Surrogate-model predictions

Calculations on a Fe–Se defect pair (Fe_i–Se_Si) in diamond cubic elemental silicon with surrogate hybrid DFT (HSE06) (remark: shallow levels aren't counted) yield a charge-state transition level (+/0) referenced to the VBM of 0.76 eV.

With estimated hybrid DFT (HSE06), we obtain for a vacancy–Sb defect pair (V_N–Sb_B) in boron nitride (BN) (space group F-43m) (remark: shallow levels aren't counted) an acceptor ionization energy (0/-) of 4.57 eV.